Surrogate-model predictions

Within surrogate r²SCAN+rVV10, bcc tungsten(111) grown on cubic PtSn2(111) is found to have an interface separation energy of 3.4 J/m².
Within surrogate r²SCAN+rVV10, rutile ruthenium dioxide (101) grown on cubic rubidium fluoride (100) (remark: this method failed a lab check: work of separation) is found to have an interface separation energy of 0.51 J/m².
Within surrogate r²SCAN+rVV10, hexagonal strontium(10-11) grown on orthorhombic bismuth indate (100) (remark: this method failed a lab check: work of separation) is found to have an interface separation energy of 2.23 J/m².
Fm-3m VN(100) on Pm-3m HoMg(100) was studied in surrogate r²SCAN+rVV10, where its interface separation energy equals 2.59 J/m².
Within surrogate r²SCAN+rVV10, spinel magnesium indium sulfide (100) grown on orthorhombic Rb2Se3(010) is found to have an interface separation energy of 0.57 J/m².
P63/mmc PdTe(0001) on Immm Li2PdO2(001) was studied in surrogate r²SCAN+rVV10 (remark: this method failed a lab check: work of separation), where its interface separation energy equals 0.44 J/m².
cubic LaNi2(111) grown on monoclinic Nb2Se(100) was studied in surrogate r²SCAN+rVV10, where its interface separation energy equals 1.95 J/m².
I4/mmm Mn2Au(001) on I4/mcm Hf2Ge(101) was studied in surrogate r²SCAN+rVV10, where its interface separation energy equals 3.19 J/m².
Within surrogate r²SCAN+rVV10, cubic calcium oxide (100) grown on orthorhombic calcium sulfate (001) is found to have an interface separation energy of 0.37 J/m².
Within surrogate r²SCAN+rVV10, hexagonal titanium diboride (0001) grown on CsCl-type YbIn(110) is found to have an interface separation energy of 3.51 J/m².
Within surrogate r²SCAN+rVV10, Nb(110) on CeO2(111) (fluorite structure) (remark: this method failed a lab check: a work of adhesion's change between two substrates) is found to have a work of interfacial separation per unit area of 3 J/m².
Within surrogate r²SCAN+rVV10, C2/m TiO(201) on P63/mmc PtSb(10-10) is found to have an interface separation energy of 2.08 J/m².